Formula; Symmetry; Theory; Interband ε2 (2 eV)
La3Au2In9; Immm; ML-DFT (r2SCAN); 24.9
Mg14SeAl; Amm2, no. 38; ML-DFT (r2SCAN); 13.1
Ga2La4Si5; Imm2, no. 44; ML-DFT (r2SCAN); 17.4
FeVGa; P4/nmm; ML-DFT (r2SCAN); 25.5
CaBiC2Te6; C2/c, no. 15; ML-DFT (r2SCAN); 9.7
AlZnInPd; P4mm, no. 99; ML-DFT (r2SCAN); 25.4
Rh2Ti3Si3; Cmcm, no. 63; ML-DFT (r2SCAN); 21.2
Zn3Al3Hf12C2N4; I222, no. 23; ML-DFT (r2SCAN); 19.3
HfTa4GeAs8Au2; R-3m, no. 166; ML-DFT (r2SCAN); 18.7
W3Pt12MoV2Th; F-43m, no. 216; ML-DFT (r2SCAN); 31.2
Sc2In2SiIrRh2; P63/mmc, no. 194; ML-DFT (r2SCAN); 16.5
GaPdSr4; C2/c, no. 15; ML-DFT (r2SCAN); 9.5
IrPd5; P4/mmm, no. 123; ML-DFT (r2SCAN); 20.1
LaMgCuAs3Ru; I-4, no. 82; ML-DFT (r2SCAN); 14.9
AuNi3Ga2Al6La3; R3m, no. 160; ML-DFT (r2SCAN); 18.2
La7Y18Te25AsAu2; Pmmm, no. 47; ML-r²SCAN+rVV10; 3.55
BiAlLi14; Amm2, no. 38; ML-DFT (r2SCAN); 6.13
Cu3Hf2Si; P63/mmc, no. 194; ML-DFT (r2SCAN); 20.3
Co4ScZr5; P4/mmm, no. 123; ML-DFT (r2SCAN); 19.1
RuIr3; Pm-3m; ML-DFT (r2SCAN); 38.9
SmPd2In2; I4/mmm; ML-DFT (r2SCAN); 8.1
HfBiSi; Fdd2; ML-DFT (r2SCAN); 23.5
AlMg2ScB8; P6/mmm, no. 191; ML-DFT (r2SCAN); 8.3
Hg2Cu2Ti; I4/mmm, no. 139; ML-DFT (r2SCAN); 19.1
AgMg2Sb2; C2/m, no. 12; ML-DFT (r2SCAN); 17.4
CaAu10Tl2; Fmmm; ML-DFT (r2SCAN); 13.1
Al2RhMgSr; P4/mmm, no. 123; ML-DFT (r2SCAN); 14.4
Cr2Ga3Ge; P63/mmc; ML-DFT (r2SCAN); 25.7
La3Pt4Al4; I-43m; ML-DFT (r2SCAN); 19.0
Al16Mo13; I-43m, no. 217; ML-DFT (r2SCAN); 22.1
ErF2Au; Fm-3m, no. 225; ML-DFT (r2SCAN); 2.67
Hf3GaC2; P63/mmc; ML-DFT (r2SCAN); 18.1